## RbScSnCl6 (P312)
ML-r²SCAN+rVV10 results
hole mass: 12.0 m_e

## AlAs0.1875P0.8125/InSb heterojunction grown on In0.8125Ga0.1875P(001)
ML-HSE06+SOC results
remark: this method failed a lab check
electron barrier from the first layer into the second: 0.04 eV

## ScGaAs2 (Pmc2_1)
ML-r²SCAN+rVV10 results
shear modulus: 22.0 GPa

## WRh4Te3 (P4/mmm)
ML-DFT-r2SCAN results
energy of formation: -0.16 eV per atom

## non-crystalline GeSbS (atomic ratio Ge:Sb:S = 16:6:78)
ML-r²SCAN+D3 results
remark: a learned potential made the glass
formation energy: -0.12 eV/atom

## Ag2ZnSiTe4 (I-4), Pb incorporated on the Te sublattice
ML-DFT-HSE06 results
remark: further charges may be stable
transition level above valence band (0/-1): 0.86 eV

## ScAg4 on N-terminated diamond(001)
ML-r²SCAN with HSE06 band edges results
remark: this method failed a lab check
electron barrier: 3.41 eV

## Cs3Y3(BO3)4 (P6_3mc)
ML-DFT-r2SCAN results
remark: without LO-TO splitting
top optical phonon: 1372 cm⁻¹